# Approximate values from a learned model for known or invented materials (not simulated directly)

Task: estimate the ML-r²SCAN result for Ca2Zr3O8 (C2/m) (remark: without LO-TO splitting).
Answer: highest-frequency Γ mode without LO–TO splitting 659 cm-1

Q: What does ML-r2SCAN+U+rVV10 give for BaInTeO<sub>6</sub> (P312) (remark: without LO-TO splitting)?
A: The highest-frequency Γ mode without LO–TO splitting is 664 cm-1.

Task: estimate the ML-r2SCAN+U result for Cs<sub>4</sub>Re<sub>2</sub>O<sub>9</sub> (Im-3m) (remark: without LO-TO splitting).
Answer: highest-frequency Γ mode without LO–TO splitting 919 cm-1

Task: estimate the ML-r²SCAN result for SrSn(BO<sub>3</sub>)<sub>2</sub> (R-3) (remark: without LO-TO splitting).
Answer: highest-frequency Γ mode without LO–TO splitting 1245 cm-1

Task: estimate the ML-r²SCAN result for SrAg<sub>3</sub> (Pm-3m) (remark: without LO-TO splitting).
Answer: highest-frequency Γ mode without LO–TO splitting 133 cm-1

Q: What does ML-r2SCAN+D4 give for Ba<sub>2</sub>AgNb<sub>3</sub>O<sub>10</sub> (I-4m2) (remark: without LO-TO splitting)?
A: The highest-frequency Γ mode without LO–TO splitting is 863 cm-1.

Task: estimate the ML-r²SCAN result for Tb<sub>21</sub>Ti<sub>43</sub>Nb<sub>14</sub>GaN (I-42m) (remark: without LO-TO splitting).
Answer: highest-frequency Γ mode without LO–TO splitting 313 cm-1

Task: estimate the ML-r²SCAN result for RuCrSnO<sub>6</sub> (P4<sub>2</sub>nm) (remark: without LO-TO splitting).
Answer: highest-frequency Γ mode without LO–TO splitting 766 cm-1

Q: What does ML-r2SCAN+rVV10 give for In2HgTe4 (R-3m) (remark: without LO-TO splitting)?
A: The highest-frequency Γ mode without LO–TO splitting is 174 cm-1.

Q: What does ML-r2SCAN+rVV10 give for Sb<sub>6</sub>Te<sub>2</sub>MoW<sub>3</sub> (C2/m) (remark: without LO-TO splitting)?
A: The highest-frequency Γ mode without LO–TO splitting is 261 cm-1.

Task: estimate the ML-r²SCAN result for AgMgYF<sub>6</sub> (P-31c) (remark: without LO-TO splitting).
Answer: highest-frequency Γ mode without LO–TO splitting 519 cm-1

Q: What does ML-r²SCAN give for Sc2SO6 (P321) (remark: without LO-TO splitting)?
A: The highest-frequency Γ mode without LO–TO splitting is 966 cm-1.

Q: What does ML-r²SCAN give for CaZrTeO<sub>6</sub> (P-31c) (remark: without LO-TO splitting)?
A: The highest-frequency Γ mode without LO–TO splitting is 703 cm-1.

Q: What does ML-r2SCAN+U give for Cs<sub>3</sub>Rb<sub>3</sub>Pb<sub>4</sub>F<sub>14</sub> (Cm) (remark: without LO-TO splitting)?
A: The highest-frequency Γ mode without LO–TO splitting is 384 cm-1.

Task: estimate the ML-r²SCAN result for CsPO2Cl2 (Pnma) (remark: without LO-TO splitting).
Answer: highest-frequency Γ mode without LO–TO splitting 1207 cm-1

Task: estimate the ML-r2SCAN+U result for AlVW<sub>2</sub>O<sub>8</sub> (P2/c) (remark: without LO-TO splitting).
Answer: highest-frequency Γ mode without LO–TO splitting 851 cm-1

Q: What does ML-r²SCAN give for PrInO3 (Pnma) (remark: without LO-TO splitting)?
A: The highest-frequency Γ mode without LO–TO splitting is 626 cm-1.

Task: estimate the ML-r²SCAN result for CdBeO<sub>2</sub> (P2<sub>1</sub>/c) (remark: without LO-TO splitting).
Answer: highest-frequency Γ mode without LO–TO splitting 865 cm-1

Q: What does ML-HSEsol give for LuMgZnAuSn4 (P2/m) (remark: without LO-TO splitting)?
A: The highest-frequency Γ mode without LO–TO splitting is 215 cm-1.

Task: estimate the ML-r2SCANh result for YbSc3Sb4O16 (Pmm2) (remark: without LO-TO splitting).
Answer: highest-frequency Γ mode without LO–TO splitting 787 cm-1

Task: estimate the ML-r2SCAN+U result for Cr<sub>2</sub>TePC<sub>2</sub>O<sub>12</sub> (P1) (remark: without LO-TO splitting).
Answer: highest-frequency Γ mode without LO–TO splitting 1499 cm-1

Q: What does ML-r²SCAN give for Hf7Ga21Ir9Pd3 (C2/m) (remark: without LO-TO splitting)?
A: The highest-frequency Γ mode without LO–TO splitting is 275 cm-1.

Q: What does ML-r2SCAN+rVV10 give for In<sub>2</sub>TiSe<sub>5</sub> (C2/m) (remark: without LO-TO splitting)?
A: The highest-frequency Γ mode without LO–TO splitting is 286 cm-1.

Q: What does ML-r²SCAN give for Na2ZnSnS4 (Pc) (remark: without LO-TO splitting)?
A: The highest-frequency Γ mode without LO–TO splitting is 356 cm-1.

Q: What does ML-r²SCAN give for Bi7MnV8O32 (P1) (remark: without LO-TO splitting)?
A: The highest-frequency Γ mode without LO–TO splitting is 935 cm-1.

Q: What does ML-r2SCANh give for Cs<sub>2</sub>ZnZrSe<sub>4</sub> (Fddd) (remark: without LO-TO splitting)?
A: The highest-frequency Γ mode without LO–TO splitting is 304 cm-1.

Q: What does ML-r²SCAN give for HfTi<sub>2</sub>B<sub>6</sub> (P6/mmm) (remark: without LO-TO splitting)?
A: The highest-frequency Γ mode without LO–TO splitting is 837 cm-1.

Task: estimate the ML-r²SCAN result for KMn<sub>2</sub>Zn<sub>4</sub>Ge<sub>3</sub>As<sub>6</sub> (P2<sub>1</sub>/c) (remark: without LO-TO splitting).
Answer: highest-frequency Γ mode without LO–TO splitting 273 cm-1

Task: estimate the ML-HSE result for Dy2ZnGeO6 (P21/c) (remark: without LO-TO splitting).
Answer: highest-frequency Γ mode without LO–TO splitting 685 cm-1

Task: estimate the ML-HSEsol result for Mg<sub>3</sub>Be<sub>2</sub>Zn<sub>3</sub>Te<sub>8</sub> (P-43m) (remark: without LO-TO splitting).
Answer: highest-frequency Γ mode without LO–TO splitting 426 cm-1

Q: What does ML-r²SCAN give for Dy<sub>2</sub>Ti<sub>2</sub>O<sub>7</sub> (C2/m) (remark: without LO-TO splitting)?
A: The highest-frequency Γ mode without LO–TO splitting is 874 cm-1.

Task: estimate the ML-r2SCAN+rVV10 result for Na3LiTi4Te2As8S6 (P21) (remark: without LO-TO splitting).
Answer: highest-frequency Γ mode without LO–TO splitting 411 cm-1